amorphous Si79Ba21 oxynitride with 37% N
functional: ML-r²SCAN with HSE06's shift
remark: a learned potential made the glass; this method failed a lab check
estimated Tauc gap: 5.00 eV

a-Mg13.9Zr12.4Ti12.4O57N4.3
functional: ML-r²SCAN with HSE06's shift
remark: a learned potential made the glass; this method failed a lab check
estimated Tauc gap: 4.00 eV

a-ZrO2–Al2O3 (85.1 mol% ZrO2, 14.9 mol% Al2O3)
functional: ML-r²SCAN with HSE06's shift
remark: a learned potential made the glass; this method failed a lab check
estimated Tauc gap: 5.22 eV

amorphous Zr75Al19Si6 oxide
functional: ML-r²SCAN with HSE06's shift
remark: a learned potential made the glass; this method failed a lab check
estimated Tauc gap: 5.23 eV